These calculated values have been blurred a little, so none is exact

| compound | system | theory | binding energy for (Ca<sub>Hf</sub>-Cu<sub>i</sub>) (q = -3) formed from Ca<sub>Hf</sub> (q = -2) + Cu<sub>i</sub> (q = -1) (positive means attraction) [eV] |
|---|---|---|---|
| baddeleyite-type hafnia | calcium substitutional on hafnium complexed with the copper interstitial (Ca<sub>Hf</sub>–Cu<sub>i</sub>) | approximate HSE06 hybrid DFT | 0.37 |